Properties predicted by machine learning for materials that may not exist (not simulated directly).

Ca2 Cr2 Fe1 Se8 Ti1 (Pmn21) | ML-r²SCAN | ΔH_f: -1.24 eV per atom
Al3 N1 O3 (R-3m) | ML-r²SCAN | m_h*: 1.99 m_e
Ge1 K2 Na3 P3 (Pnma) | ML-r²SCAN | ΔH_f: -0.51 eV per atom
Ba2 Cd2 Sb4 Th1 (C2/m), Th_Cd | ML-r2SCAN+rVV10 with HSE06 band edges (remark: further charges may be stable) | (0/-1) CTL above the VBM: 0.65 eV
Be1 Mg3 S4 (Ima2) | ML-r²SCAN | ΔH_f: -1.49 eV per atom
F1 H5 N1 O3 P1 (P-1) | ML-r2SCAN+rVV10 | m_e*: 0.57 m_e
InGaAs2(112) [zincblende (110)]/cubic BN(110) stack | ML-r2SCAN+rVV10 with HSE06 band edges | valence-band offset (film minus the substrate): 2.48 eV
a-Sn48Se37In15 | ML-r2SCAN+rVV10 (remark: a learned potential made the glass) | elastic modulus (E): 35.2 GPa
GaAs/In0.5Al0.5As0.1875P0.8125 on a (001) GaAs substrate | ML-HSE06 + SOC (remark: this method failed a lab check) | conduction-band offset (second layer minus the first layer): 0.20 eV
Pd1 Tc2 Zr3 (P4/mmm) | ML-r²SCAN | ΔH_f: -0.58 eV per atom
Ba8 Cr3 (P-1), neutral V_Ba, at the Ba-rich extreme | ML-r²SCAN | defect formation enthalpy ΔH_f: 0.91 eV
O16 Ru7 Ti1 (Immm), (Ti_Ru + Ru_Ti) defect complex, charge: 0 | ML-r²SCAN | close anti-site pair energy: -0.10 eV
Ir5 Nb2 Ni1 (P2/m) | ML-r²SCAN | predicted bandgap: 0.00 eV
BaAgSbSe3 (C2/c), (110) surface | ML-r2SCAN+rVV10 | surface energy per unit area: 0.43 J/m²
Pnnm InS(100) on Fddd Ag2SO4(011) | ML-r2SCAN+rVV10 (remark: this method failed a lab check) | ideal work of separation: 0.63 J/m²
Cr3Co5 (Cmmm) | ML-r²SCAN | intrinsic resistivity at 300 K: 30.7 μΩ·cm